{"formula": "Ga2O3", "sg": "C2/m, no. 12", "case": "Fe replacing Ga (Fe_{Ga})", "xc": "ML-r²SCAN", "remark": "further charges may be stable", "transition level above valence band (0/-1) [eV]": 3.92}
{"formula": "amorphous SiO2/HfO2 with an oxide layer of 50% Pr and 50% Ra", "xc": "ML-r²SCAN", "remark": "a learned potential made the glass; this method failed a lab check; the HfO2 is largely crystalline", "threshold shift [V]": -0.906}
{"formula": "Rb3Cu5Se5", "sg": "P4_1, no. 76", "xc": "ML-r²SCAN", "predicted band gap [eV]": 0.08}
{"formula": "β-Ga1.5In0.5O3/β-AlGa0.5In0.5O3 heterojunction, pseudomorphic on β-AlGaO3(010)", "xc": "an ML model of a dielectric-dependent hybrid + SOC", "remark": "this method failed a lab check", "hole barrier from the first layer into the second [eV]": 0.10}
{"formula": "KLi4V8Ag3O16F16", "sg": "Pmn2_1, no. 31", "xc": "ML-r²SCAN", "mean electron mass [m_e]": 10.7}
{"formula": "bilayer NbSeS", "xc": "ML-r2SCAN+rVV10", "remark": "this method failed a lab check", "work of separation [J/m²]": 0.370}
{"formula": "Cd2CoTeS6", "sg": "Imm2", "case": "(211) surface, from the bulk band edges", "xc": "ML-r2SCAN+U", "ionization energy [eV]": 5.64}
{"formula": "film of P6_3cm gadolinium indate (10-10) on P6_3/mmc InGaO3(10-12)", "xc": "ML-r2SCAN+rVV10", "remark": "this method failed a lab check", "work of separation [J/m²]": 1.95}
{"formula": "RuSb/aluminum phosphide (110) interface", "xc": "ML-r²SCAN", "interface energy [J/m²]": 0.80}
{"formula": "non-crystalline As0.51Se0.3Te0.19", "xc": "ML-r2SCAN with HSE06's shift", "remark": "a learned potential made the glass; this method failed a lab check", "predicted Tauc gap [eV]": 0.99}
{"formula": "IrSb2", "sg": "P2_1/c, no. 14", "case": "C replacing Sb (C_{Sb}), optimal growth conditions for forming the defect", "xc": "ML-r2SCAN with HSE06 band edges", "remark": "further charges may be stable", "formation energy with Fermi level in mid gap [eV]": 4.07}
{"formula": "ZnSi2Te4", "sg": "Pnma, no. 62", "xc": "ML-r2SCAN+rVV10", "shear modulus [GPa]": 14.9}
{"formula": "ZrPdSb", "sg": "F-43m", "case": "neutral Pd vacancy, Pd-rich", "xc": "ML-r²SCAN", "defect formation energy [eV]": 0.67}
{"formula": "Ca4Mn4Cu3PdS8", "sg": "P21", "xc": "ML-r²SCAN", "hole mass [m_e]": 2.35}
{"formula": "ThPtO4", "sg": "Cmmm, no. 65", "case": "Pt self-interstitial (Pt_{i})", "xc": "ML-HSE06", "remark": "further charges may be stable", "transition level above valence band (+1/0) [eV]": 1.45}
{"formula": "Hg2GeO4", "sg": "Fddd", "xc": "ML-r²SCAN", "hole mass [m_e]": 2.24}